1. As solute in Cu at 900 K: ML-r2SCAN grain boundary segregation free energy -0.58 eV
2. Pm-3m HfIr3 (110)/Imma MgB7 (011): ML-r2SCAN+rVV10 with HSE06 band edges (remark: this method failed a lab check) Schottky barrier Φ_n 1.08 eV
3. orthorhombic europium titanium oxide (EuTiO3) (Pnma): ML-r2SCAN+U direction-averaged coefficient of linear thermal expansion (CLTE) at 300 K 9.3 10⁻⁶/K
4. P42/mnm IrO2 (110)/I41/a CaZnF4 (112): ML-r2SCAN+rVV10 with HSE06 band edges (remark: this method failed a lab check) Schottky barrier Φ_n 3.18 eV
5. CdSe/In0.625Al0.375P heterojunction, (001) orientation, at the in-plane lattice constant of GaSb: ML-HSE06 + spin-orbit coupling (remark: this method failed a lab check) ΔE_c (second layer relative to the first layer) 0.65 eV
6. a-Zr–Co–Si (17 at.% Zr, 5 at.% Co and 78 at.% Si): ML-r2SCAN (remark: a learned potential made the glass) E_form -0.01 eV per atom
7. orthorhombic Sn2Co3Ga2Y5 (Immm): ML-r2SCAN predicted E_gap 0.00 eV
8. PbY on amorphous HfSiO4: ML-r2SCAN (remark: a learned potential made the glass; this method failed a lab check) gate electrode EWF 3.70 eV
9. cubic In3U3N (Fd-3m), neutral vacant N site, N-rich limit: ML-r2SCAN formation energy E_f 3.58 eV
10. monoclinic RuLa2Ba4SbO12 (C2/m), neutral vacant Ru site, Ru-rich limit: ML-r2SCAN formation energy E_f 9.75 eV
11. amorphous Hf38Al29Lu21Ir12 oxide: ML-r2SCAN with HSE06's shift (remark: a learned potential made the glass; this method failed a lab check) predicted Tauc band gap 4.44 eV
12. monoclinic NbCrSr2O6 (C2/m), (100) facet: ML-r2SCAN+U+rVV10 surface energy 1.67 J/m2